Learned estimates of DFT results.

CaOsF6 (space group Pmn21) by ML-r2SCAN -> hole DOS effective mass 19.7 mₑ
Nb3TcZr4 (space group Pmmm, #47) by ML-r2SCAN -> interband ε2 at 5 eV 13.5